Formula	Symmetry	Case	Method	Heat of solution from its element [eV]
fcc Rh	-	dilute Ru solute	ML-r2SCAN	0.1
Ru	Pm-3n	dilute Al solute	ML-r2SCAN	-0.9
Sn	I41/amd	dilute Mn solute	ML-r2SCAN	0.5
Al	Fm-3m	dilute Zn solute	ML-r2SCAN	0.2
Ag	P63/mmc	dilute Fe solute	ML-r2SCAN	1.2
Sc	Fm-3m	dilute In solute	ML-r2SCAN	-1.4
Zr	P63/mmc	dilute Cu solute	ML-r2SCAN	0.6